Estimated by a model fitted to DFT

{"formula": "MgGa2O4(001)/Y(0001) interface", "xc": "ML-r²SCAN+rVV10", "remark": "this method failed a lab check: a work of adhesion's change between two substrates", "work of separation [J/m²]": 2.1}
{"formula": "P63/mmc Zn(10-10) on Fm-3m NiSi2(111)", "xc": "ML-r²SCAN+rVV10", "work of separation [J/m²]": 1.7}
{"formula": "body-centered cubic Ta(110)/tetragonal TaMoN(001)", "xc": "ML-r²SCAN+rVV10", "work of separation [J/m²]": 3.1}
{"formula": "cubic AgCl(100)/monoclinic In2Ge2O7(110)", "xc": "ML-r²SCAN+rVV10", "work of separation [J/m²]": 0.7}
{"formula": "rhombohedral La4Ti3O12(01-12)/trirutile MgSb2O6(001)", "xc": "ML-r²SCAN+rVV10", "work of separation [J/m²]": 1.8}
{"formula": "P-3m1 SiTe2(10-10) on P6/mmm BaAg5(10-10)", "xc": "ML-r²SCAN+rVV10", "work of separation [J/m²]": 1.3}
{"formula": "Nb2C(01−11)/Pt3Sn(111) interface", "xc": "ML-r²SCAN+rVV10", "remark": "this method has passed no lab check, and failed one on pairs that react", "work of separation [J/m²]": 3.5}
{"formula": "orthorhombic Ti3B4(001)/cubic GaN(110)", "xc": "ML-r²SCAN+rVV10", "remark": "this method failed a lab check: work of separation", "work of separation [J/m²]": 3.4}
{"formula": "hexagonal BaAgP(0001)/trigonal CaI2(0001)", "xc": "ML-r²SCAN+rVV10", "work of separation [J/m²]": 0.3}
{"formula": "Fm-3m YP(100) on Cmcm LaRh(010)", "xc": "ML-r²SCAN+rVV10", "work of separation [J/m²]": 1.5}
{"formula": "Pm-3m HfRu(100) on Pm-3m ScAl3(100)", "xc": "ML-r²SCAN+rVV10", "work of separation [J/m²]": 4.7}
{"formula": "tetragonal BaSe3(100)/zircon TbVO4(100)", "xc": "ML-r²SCAN+rVV10", "work of separation [J/m²]": 0.4}
{"formula": "tetragonal La2O2Te(103)/rhombohedral KYS2(10-14)", "xc": "ML-r²SCAN+rVV10", "work of separation [J/m²]": 1.1}
{"formula": "hexagonal V2AlC(0001)/orthorhombic ZrGe2(021)", "xc": "ML-r²SCAN+rVV10", "work of separation [J/m²]": 3.9}
{"formula": "tetragonal CuAl2(110)/tetragonal MoO2(100)", "xc": "ML-r²SCAN+rVV10", "work of separation [J/m²]": 2.4}
{"formula": "hexagonal Zn(10-10)/fcc Cu(111)", "xc": "ML-r²SCAN+rVV10", "work of separation [J/m²]": 2.4}